Estimates from a network trained on simulations for real and hypothetical materials (not first-principles results)

| Crystal | Space group | System | Method | Result |
|---|---|---|---|---|
| Sr5Pt2Sb | I4/mcm | - | ML-r2SCAN | θ_Debye 176 K |
| Bi6O7Cl3F | Pnma | T = 300 K | ML-r2SCAN | lattice thermal conductivity κL for 100 nm grains 0.92 W/m·K |
| Ru5VTa2B2 | P4/mbm | - | ML-r2SCAN | estimated SOC-corrected band gap 0.00 eV |
| MnMg2P3O12 | C2/c | - | ML-r²SCAN+U | energy difference from the first conduction band to the next with the same spin 0.03 eV |